Estimated by a model fitted to DFT

monoclinic HfO2 (P21/c), Mg on Hf's site next to interstitial Na by ML-HSE => pairing energy for Fermi level at the conduction band minimum (isolated defects minus complex) 0.87 eV